Predictions of a model fitted to DFT for possibly hypothetical materials (not first-principles results)

Task: estimate the ML-r²SCAN, quasi-harmonic to first order result for CaAu2F8 (I422).
Answer: mean linear thermal expansion at 300 K by r2SCAN 21.0 10⁻⁶/K

Task: estimate the ML-r2SCAN result for cubic CdAl₂O₄ (Fd-3m).
Answer: mean linear thermal expansion at 300 K 5.8 ppm/K

Q: What does ML-r²SCAN, quasi-harmonic to first order give for Ti7Zn3Ga2Fe9 (I-43m)?
A: The mean linear thermal expansion at 300 K by r2SCAN is 10.3 10⁻⁶/K.

Q: What does ML-r²SCAN, quasi-harmonic to first order give for AlVO4 (P21/c)?
A: The mean linear thermal expansion at 300 K by r2SCAN is 6.2 10⁻⁶/K.

Q: What does ML-r²SCAN, quasi-harmonic to first order give for orthorhombic La₃Mn₂V₅Fe₆Co₈ (Pbam)?
A: The mean linear thermal expansion at 300 K by r2SCAN is 11.2 10⁻⁶/K.

Q: What does ML-r²SCAN, quasi-harmonic to first order give for hexagonal HfB₂ (P6/mmm)?
A: The mean linear thermal expansion at 300 K by r2SCAN is 5.0 10⁻⁶/K.

Task: estimate the ML-r2SCAN result for monoclinic InP₂ (C2/c).
Answer: mean linear thermal expansion at 300 K 6.1 ppm/K

Task: estimate the ML-r²SCAN, quasi-harmonic to first order result for triclinic Cu₆Pd₃AuBr₂ (P1).
Answer: mean linear thermal expansion at 300 K by r2SCAN 19.5 10⁻⁶/K